Crystal; Space group; Method; Reflectance in the transparent region below the gap
Sr4FeAsO8; Cmmm; ML-HSE06; 0.11
ZrTi3Zn4S8O4; R-3; ML-r2SCAN; 0.24
TiOBr; Pmmn; ML-r2SCAN+U+rVV10 and HSE06; 0.12
NaPaO3; R-3c; ML-r2SCAN; 0.11
EuBa2I2; P21; ML-PBEsol+U; 0.18
Ba7GeH7Br9; P4/nmm; ML-r2SCAN and HSE06; 0.10
HgSiSe3; Pnma; ML-r2SCAN; 0.20
Sr3SiV2O9; C2; ML-HSE06; 0.13
CeSmBO4F; P-1; ML-r2SCAN+U and HSE06; 0.08
CdFeO(PO4); Cc; ML-r2SCAN+U and HSE06; 0.11
Zr2(CN2)N2; P-3m1; ML-HSE06; 0.17
CsErZnTe3; Cmcm; ML-r2SCAN+U and HSE06; 0.17
Mn6SiW2O13; Pmn21; ML-HSE06; 0.12
GdCrTeO6; P-31c; ML-HSE06; 0.10
SeS; P1; ML-r2SCAN and r2SCAN+rVV10; 0.20
Sr3Al2P4; C2/c; ML-r2SCAN; 0.21